Estimates, from a fitted model

ML-estimated atomic volume [Å³ per atom]
Tb5Pb3Cl: 27
La₅As₂Zr: 30
Gd₃InC: 24
AlBi4F4 [P63]: 22
CsPrO₂ [R3̄m]: 20
Ag2Te4WO12: 14.8
Rh4Ge5: 15.4
Cu₂F₁₃Ge₂H₁₉O₉: 9.2
RbTi1.2Sn0.8P3O12: 14.1
NaFe₃Li₆S₂O₁₄: 10.5
ScBiSiWO₈: 12.7
CdHI: 26
Dy₂InNi [F4̄3m]: 23
Cs2P4Pd3O11.2S2.8: 18.3
Dy₄AlSiNO₈: 13.3
SrYRh2Al: 22
ordered Ba₀.₅Sr₀.₅Ga₂O₄: 14.6
Zn₅Au₃O₉F: 12.6
Sr₃La₃N₅: 20
PrNi₆Si₆ [P6/mmm]: 13.1
TlCrH₁₀C₄Se₂F₆: 12.2
Eu₄Cu₃Sb₂₀: 27
Zn₀.₀₅Co₀.₉₅S₂ [Pa3̄]: 14.4
Cs5TiAs3: 39